Estimates, from a fitted model

Columns: ML-estimated bandgap [electronvolts]; ML-estimated Hill shear modulus [GPa]; ML-estimated formation enthalpy [eV/atom]; ML-estimated Young modulus [gigapascals]
AgFeO₃: 0.63, 47.9, -0.89, 126
Li₂P₃As₃O₁₂ (space group #14): 5.01, 21.4, -2.09, 52
Mg2Te3Zn (space group Cc): 2.92, 15.1, -0.90, 40.4
As₂Fe₂O₈Sr: 2.48, 35.0, -1.91, 89
Mg₀.₉₄Zn₀.₀₆Bi₂O₆: 1.87, 65, -1.38, 167
Rb₂Hg₆Te₇: 0.80, 10.3, -0.41, 26.7
Nb₀.₂Zr₀.₈CoSb: 0.76, 80, -0.69, 199
PrSeO4F: 5.14, 32.6, -2.37, 84
Rb2PdPbBr6 (space group Pm-3m): 1.52, 8.0, -1.24, 21.4
Li₁.₄Ag₀.₆CdGeS₄: 2.72, 17.8, -0.82, 47.5
SrVNO₂: 1.78, 45.5, -2.32, 116
NbCu₃Se₁.₄S₂.₆: 2.30, 26.3, -0.67, 65
KAsS₂O₇: 5.13, 11.8, -1.57, 29.1
Ca₃LaSb₃: 0.49, 27.2, -1.22, 66
NiBi₄Pb₇S₁₄: 0.84, 20.6, -0.42, 51
NaPS3: 2.83, 8.6, -0.71, 22.2